Estimated by a model fitted to DFT

ML-predicted r2SCAN+rVV10 run on P4/nmm LaCuOS(001) on Pa-3 RuS2(100) finished: work of separation W_sep = 1.34 J m⁻²
ML-predicted r2SCAN+rVV10 run on CrB-type TaB(111) on a tetragonal Zr₂Si(101) substrate finished: work of separation W_sep = 3.96 J m⁻²
ML-predicted r2SCAN+rVV10 run on TaN(101̄0) [P6̄m2] on a tetragonal BaMoO₄(101) substrate (remark: this method failed a lab check: work of separation) finished: work of separation W_sep = 0.38 J m⁻²
ML-predicted r2SCAN+rVV10 run on α-V₃S(100) on a CrB-type TaB(010) substrate finished: work of separation W_sep = 5.23 J m⁻²